# Neural-network predictions for materials that may not exist

Task: estimate the ML-HSE06 + SOC result for the InxAl1−xAs (x = 0.625)–In0.5Al0.375Ga0.125As heterointerface grown on InP(001) (remark: this method failed a lab check).
Answer: CBO (In0.5Al0.375Ga0.125As relative to In0.625Al0.375As) 0.02 eV

Q: What does ML-HSE06 + SOC give for the In0.25Al0.0625Ga0.6875As–In0.25Al0.75P0.625Sb0.375 heterointerface grown on InP(110) (remark: this method failed a lab check)?
A: The CBO (In0.25Al0.75P0.625Sb0.375 relative to In0.25Al0.0625Ga0.6875As) is 0.74 eV.